Surrogate-model predictions

When the WC (112̄0)/SrAg₅ (0001) interface is calculated with estimated r2SCAN+rVV10, the work of interfacial separation is 2.89 J/m². When the MnSb (101̄0)/Nb (110) interface is calculated with estimated r2SCAN+rVV10, the work of interfacial separation is 2.75 J/m². When the NbAs₂ (201̄)/FePt (101) interface is calculated with estimated r2SCAN+rVV10, the work of interfacial separation is 2.65 J/m². We ran estimated r2SCAN+rVV10 on the Co₂Al₉ (001)/SnS₂ (0001) interface (remark: this method failed a lab check: work of separation) and found that its work of interfacial separation is 1.93 J/m². When P63/mmc Ti(0001) on P42/mnm IrO2(100) is calculated with estimated r2SCAN+rVV10, the work of interfacial separation is 7.37 J/m². We ran estimated r2SCAN+rVV10 on P63/mmc NbSe2(0001) on F-43m TiNiSn(100) (remark: this method failed a lab check: work of separation) and found that its work of interfacial separation is 1.57 J/m². We ran estimated r2SCAN+rVV10 on the Cr₂O₃ (0001)/AlSb (111)B interface and found that its work of interfacial separation is 2.05 J/m². When the Tm (101̄1)/LuPd (110) interface is calculated with estimated r2SCAN+rVV10, the work of interfacial separation is 2.43 J/m². When the LiPd (101̄0)/NbSe₂ (0001) interface is calculated with estimated r2SCAN+rVV10, the work of interfacial separation is 1.81 J/m². When the NiAs (101̄0)/Bi₁₂SiO₂₀ (110) interface is calculated with estimated r2SCAN+rVV10 (remark: this method failed a lab check: work of separation), the work of interfacial separation is 0.74 J/m². We ran estimated r2SCAN+rVV10 on the NiSb (101̄0)/HoS (100) interface and found that its work of interfacial separation is 1.23 J/m². We ran estimated r2SCAN+rVV10 on the LaRh (010)/Zr (0001) interface and found that its work of interfacial separation is 2.56 J/m².